Estimated by a model fitted to DFT

With ML-predicted HSE06, we obtain for a single Ag atom replacing Ti with Na on the Ti sublattice as its nearest neighbour in anatase TiO2 (remark: shallow levels aren't counted) a 0/-1 thermodynamic level below the CBM of 2.48 eV. With ML-predicted HSE06, we obtain for a complex of an iodine atom occupying an oxygen site and interstitial cobalt in sapphire (Al2O3) (remark: shallow levels aren't counted) a charge transition level (+4/+3) below the conduction band minimum of 7.37 eV.